Provenance: each value below was estimated by a machine-learned model emulating the named method, and none was calculated or measured. Some random noise has been added.

Here the film-substrate work of separation (including relaxation, with the impurity remaining on the surface where it is more stable) for the interface between Pb(111) and B-terminated ZrB$_2$(0001) containing Mg at a dose of 1.2e15 cm^-2 (remark: this method has passed no lab check, and failed one on pairs that react) is given by ML-r2SCAN+rVV10 as about 2.1 J m⁻².
System: a La–Cu defect pair (La_{Zr}–Cu_{i}) in monoclinic ZrO2; functional: ML-HSE; Eb for neutral pair from neutral constituents (positive if bound): about 4.0 eV.
The ML-r²SCAN prediction for the solute segregation energy (energy with the dopant at its preferred interface site less that with it in the semiconductor) of interstitial Fe sitting between the Ta film and the Si(110) surface (remark: an idealized interface) is -2.85 eV.
Based on ML-HSE, the binding energy of the complex for neutral defects (positive means attraction) for the complex formed by substitutional Na and substitutional Bi (NaSi–BiSi) in diamond cubic Si (No. 227) is estimated at 1.95 eV.
Note that the ML-r²SCAN relaxed work of adhesion for the AgMg(110)/N-terminated Ta$_2$N(11$\bar{2}$1) boundary decorated with P impurities at 9.8e14 cm⁻² (remark: not checked against measurements) is about 1.02 J m⁻².
Question: For an extra Pt atom between lattice sites in the interfacial region of Sc/Si(001) (remark: an idealized interface), what is the interface segregation energy (referenced to the dopant inside the semiconductor, negative if the best interface site attracts it) in ML-r²SCAN? Answer: -3.6 eV.
The predicted work of separation (relaxed, with the impurity staying on whichever surface gives the lower energy) for Ru(0001)/C54-structured TiSi$_2$(010) with 6.2e14 S atoms per square centimetre between film and substrate (remark: not checked against measurements), using ML-r²SCAN, is 2.0 J m⁻².
When the bismuth–nitrogen complex (Bi_As–Nᵢ) in zincblende gallium monoarsenide is treated with ML-HSE, the binding energy Eb (positive means attraction) for neutral defects is about 0.1 eV.
